Neural-network predictions for known or invented materials.

(01-12)-oriented PtFe8Al8Mg4Li surface (R-3m, No. 166); ML-r2SCAN; work function φ 3.86 eV